Machine-learning estimates, not calculations

With ML-HSE06, we obtain for F at a Te site paired with an extra, interstitial Ni atom in zinc-blende ZnTe (remark: shallow levels aren't counted) a +2/+1 thermodynamic level (from VBM) of 0.11 eV.
Calculations on the Li interstitial and a single O atom replacing C side by side in 3C-SiC (F-43m) with surrogate HSE06 (remark: shallow levels aren't counted) yield a +2/+1 transition level relative to the CBM (downward) of 1.07 eV.
With estimated HSE06, we obtain for a nearest-neighbor pair of a Ni_i interstitial and zirconium in place of one tin atom in rutile SnO2 a stabilization energy of the pair in Zr_Sn(0) + Ni_i(0) → Zr_Sn–Ni_i(0) of 0.25 eV.
With ML-predicted HSE06, we obtain for Zr in interstitial configuration in charge state +2 in CdTe (zinc-blende) a migration enthalpy of 1.31 eV.
Calculations on interstitially diffusing Ru in the 0 charge state in HfO2 (polar orthorhombic) with ML-estimated r2SCAN yield a migration barrier of 1.81 eV.
Calculations on the Li_i defect directly beside the Ge_C substitutional defect in cubic diamond (C) with ML-estimated HSE06 yield a stabilization energy of the pair in Ge_C(0) + Li_i(-1) → Ge_C–Li_i(-1) of 1.48 eV.
With ML-HSE06, we obtain for one Li atom in place of a host Si atom next to one F atom in place of a host O atom in α-quartz SiO2 (P3221) (remark: shallow levels aren't counted) a thermodynamic 0/-1 level above the valence band of 2.52 eV.
Calculations on the S_O-Li_i complex in cubic Y2O3 (Ia-3) with ML-predicted HSE06 yield a binding energy (positive if they attract) (S_O(+2) + Li_i(+1) → S_O–Li_i(+3)) of -0.3 eV.
Calculations on substitutional lanthanum on the aluminum sublattice paired with an extra, interstitial aluminum atom in 2H-AlN with surrogate HSE06 (remark: shallow levels aren't counted) yield a transition level for 0/-1 relative to the VBM of 5.02 eV.
Calculations on Cd at a site normally held by Zn next to Fe at an interstitial site in wurtzite ZnO with ML-estimated HSE06 (remark: shallow levels aren't counted) yield a +2/+1 charge-state transition energy above the VBM of 1.31 eV.
Calculations on Cr_int in the +2 charge state in ZrO2 (P21/c) (monoclinic) with surrogate r2SCAN yield a migration energy of 2.62 eV.
With ML-predicted HSE06, we obtain for an extra, interstitial Be atom next to a N atom at an interstitial site in wurtzite GaN (remark: shallow levels aren't counted) a E(+3/+2) − E_VBM of 0.14 eV.
Calculations on Nb_i(+1) in Al2O3 (corundum) with ML-HSE06 yield a migration barrier of 2.91 eV.
Calculations on Fe migration by the vacancy mechanism in Si (Fd-3m) (diamond-cubic, on Si's site, paired with a vacancy of Si, charge +1) with ML-r2SCAN yield a diffusion barrier of 1.36 eV.
With estimated HSE06, we obtain for B on Si's site next to Sn on Si's site in β-Si3N4 a binding energy for all-neutral constituents of 0.32 eV.
With surrogate r2SCAN, we obtain for the Nb_Zn–V_Zn complex [+1] in ZnSe (F-43m) (zinc-blende) an activation energy for migration of 1.7 eV.
With ML-HSE06, we obtain for a single Cu interstitial and one Ga atom in place of a host S atom on neighbouring sites in bulk 2H-WS2 an energy gain upon Ga_S(0) + Cu_i(+1) → Ga_S–Cu_i(+1) of 0.46 eV.
With ML-predicted HSE06, we obtain for the W_In substitutional defect immediately neighbouring a single B atom replacing In in zinc-blende InP (F-43m) a binding energy for B_In(0) + W_In(+3) → B_In–W_In(+3) of 0.04 eV.
Calculations on Cu on the Ga site next to a N_O substitution in β-Ga2O3 (C2/m) with ML-HSE06 yield an energy lowering upon pairing, Cu_Ga(-1) + N_O(-1) → Cu_Ga–N_O(-2) of -0.14 eV.
Calculations on Sn on Ga's site next to interstitial F in zinc-blende GaAs with estimated HSE06 yield a binding energy (positive if they attract) (Sn_Ga(+1) + F_i(-1) → Sn_Ga–F_i(0)) of 0.4 eV.